Surrogate-model predictions

Crystal; Symmetry; Case; Method; Result
β-Ga2O3; -; Mo_Ga-Zn_Ga pair; ML-predicted HSE06; energy released by the reaction Mo_Ga(+1) + Zn_Ga(-1) → Mo_Ga–Zn_Ga(0) 0.51 eV
bixbyite In2O3; -; Si_O-Zr_In pair; ML-predicted HSE06; pair binding energy (Si_O(+2) + Zr_In(+1) → Si_O–Zr_In(+3)) -0.62 eV
monoclinic HfO2; P21/c; Lu_Hf-Be_i complex; surrogate HSE06; neutral-state association energy 3.79 eV
alpha-quartz SiO2; P3221; P on the Si sublattice as a nearest neighbour of the Na_i defect; ML-estimated HSE06; pair binding energy at total charge +2 -1.29 eV
4H-SiC; -; Sb at a site normally held by C paired with C substituting for Si at nearest-neighbour distance; surrogate HSE06; binding energy for E_F pinned at the valence band's top 1.88 eV
HfZrO4; Pc; complex of beryllium substituting for zirconium and strontium at a hafnium site, an ordered alloy; ML-HSE06; defect-pair binding energy for Be_Zr(0) + Sr_Hf(-2) → Be_Zr–Sr_Hf(-2) 1.63 eV
monoclinic ZrO2; P21/c; nearest-neighbor pair of Sc replacing a Zr atom and substitutional P on the Zr sublattice; ML-estimated HSE06; complex binding energy, P_Zr(+2) + Sc_Zr(0) → P_Zr–Sc_Zr(+2) 0.37 eV
orthorhombic Si2N2O; -; Mg at a site normally held by Si next to Cl substituting for O; surrogate HSE06; binding energy of the neutral pair 5.77 eV
wurtzite GaN; P63mc; Sn at a site normally held by Ga directly beside one N atom in an interstitial position; ML-predicted HSE06; neutral-state association energy 1.28 eV
wurtzite AlN; P63mc; La occupying one Al site immediately neighbouring B on the Al sublattice; ML-predicted HSE06; binding energy for E_F pinned at mid-gap 0.59 eV
alpha-quartz GeO2; P3121; N_O-Ti_Ge pair; ML-HSE06; fixed-charge binding energy (q = 0) -0.24 eV